Surrogate-model predictions

| compound | functional | remark | work of separation W$_{sep}$ [J/m²] |
|---|---|---|---|
| film of Mo$_2$N(100) (I4$_1$/amd) on BiCuS$_2$(001) (Pnma) | ML-estimated r²SCAN+rVV10 | this method failed a lab check: work of separation | 1.5 |
| film of TiO$_2$(100) (P4$_2$/mnm) on BaGeF$_6$(01$\bar{1}$2) (R$\bar{3}$m) | ML-estimated r²SCAN+rVV10 | - | 0.6 |
| film of GaN(110) (F$\bar{4}$3m) on Sr$_3$V$_2$O$_8$(01$\bar{1}$2) (R$\bar{3}$m) | ML-estimated r²SCAN+rVV10 | - | 1.1 |
| film of InSe(0001) (P6$_3$/mmc) on HfO$_2$(111) (Fm$\bar{3}$m) | ML-estimated r²SCAN+rVV10 | - | 0.3 |
| film of Ir(001) on B-terminated MoB$_2$(0001) | ML-estimated r²SCAN+rVV10 | this method has passed no lab check, and failed one on pairs that react | 5 |
| film of Pb(001) on LaScO$_3$(100) | ML-estimated r²SCAN+rVV10 | this method failed a lab check: a work of adhesion's change between two substrates | 0.6 |
| film of In(101) (I4/mmm) on Mg$_4$Nb$_2$O$_9$(0001) (P$\bar{3}$c1) | ML-estimated r²SCAN+rVV10 | this method failed a lab check: work of separation | 0.6 |
| film of ScSe(100) (Fm$\bar{3}$m) on TaC(100) (Fm$\bar{3}$m) | ML-estimated r²SCAN+rVV10 | - | 1.4 |
| P21/m PbTi3O7(001) on R-3m RbNdO2(0001) | ML-estimated r²SCAN+rVV10 | - | 1 |
| film of MoO$_2$(010) (P2$_1$/c) on ScSb(100) (Fm$\bar{3}$m) | ML-estimated r²SCAN+rVV10 | - | 1.2 |
| film of Hf(10$\bar{1}$0) (P6$_3$/mmc) on TiPtSn(100) (F$\bar{4}$3m) | ML-estimated r²SCAN+rVV10 | this method failed a lab check: work of separation | 3.4 |
| film of La(0001) (P6$_3$/mmc) on IrSi(010) (Pnma) | ML-estimated r²SCAN+rVV10 | - | 3.7 |
| film of YSi$_2$(11$\bar{2}$0) (P6/mmm) on CuInSe$_2$(101) (I$\bar{4}$2d) | ML-estimated r²SCAN+rVV10 | this method failed a lab check: work of separation | 0.8 |
| Pm-3n Nb3Sn(111) on P42/nmc ZrO2(101) | ML-estimated r²SCAN+rVV10 | this method failed a lab check: work of separation | 1.8 |
| film of WN(10$\bar{1}$0) (P$\bar{6}$m2) on PbZrO$_3$(001) (Pbam) | ML-estimated r²SCAN+rVV10 | this method failed a lab check: work of separation | 1.9 |
| P42/nmc HfO2(001) on Fm-3m Cs2TeBr6(100) | ML-estimated r²SCAN+rVV10 | - | 0.2 |
| film of ThP(100) (Fm$\bar{3}$m) on SrSi$_6$N$_8$(100) (Imm2) | ML-estimated r²SCAN+rVV10 | this method failed a lab check: work of separation | 1.6 |
| film of Sc$_3$InN(110) (Pm$\bar{3}$m) on YbSi$_2$(10$\bar{1}$1) (P6/mmm) | ML-estimated r²SCAN+rVV10 | - | 1.9 |
| film of Ir(110) (Fm$\bar{3}$m) on RbSmO$_2$(10$\bar{1}$4) (R$\bar{3}$m) | ML-estimated r²SCAN+rVV10 | this method failed a lab check: work of separation | 1.6 |
| film of BiOCl(001) (P4/nmm) on Ca$_2$SnO$_4$(010) (Pbam) | ML-estimated r²SCAN+rVV10 | - | 0.4 |
| film of Si(110) (Fd$\bar{3}$m) on GaSb(110) (F$\bar{4}$3m) | ML-estimated r²SCAN+rVV10 | - | 1.6 |
| film of ScGe(010) (Cmcm) on Pd$_{20}$Te$_7$(01$\bar{1}$2) (R$\bar{3}$) | ML-estimated r²SCAN+rVV10 | - | 2.6 |
| film of Sr$_2$NI(11$\bar{2}$0) (R$\bar{3}$m) on CuGaO$_2$(01$\bar{1}$2) (R$\bar{3}$m) | ML-estimated r²SCAN+rVV10 | - | 1.2 |
| Fm-3m Au(100) on Fm-3m LiI(110) | ML-estimated r²SCAN+rVV10 | this method failed a lab check: work of separation | 0.6 |
| film of TaRu(101) (P4/mmm) on FeNi(001) (P4/mmm) | ML-estimated r²SCAN+rVV10 | - | 5.1 |
| film of Ag(100) (Fm$\bar{3}$m) on LaMg$_2$(100) (Fd$\bar{3}$m) | ML-estimated r²SCAN+rVV10 | - | 1.8 |
| Fm-3m Pd(111) on I4/mmm Ca4Sb2O(001) | ML-estimated r²SCAN+rVV10 | this method failed a lab check: work of separation | 2.2 |
| film of Sn(100) (I4$_1$/amd) on Sc$_4$C$_3$(110) (I$\bar{4}$3d) | ML-estimated r²SCAN+rVV10 | this method failed a lab check: work of separation | 1.9 |
| film of Ru$_5$Si$_3$(110) (Pbam) on YScO$_3$(100) (Pnma) | ML-estimated r²SCAN+rVV10 | this method failed a lab check: work of separation | 1.6 |
| P63/mmc Sm(0001) on P63/mmc V2AlC(0001) | ML-estimated r²SCAN+rVV10 | - | 3.5 |
| film of TaSi$_2$(0001) (P6$_4$22) on LaSeF(0001) (P6$_3$/mmc) | ML-estimated r²SCAN+rVV10 | this method failed a lab check: work of separation | 1.3 |
| P63/mmc Cr2AlC(10-10) on P63/mmc LaSeF(10-10) | ML-estimated r²SCAN+rVV10 | this method failed a lab check: work of separation | 0.4 |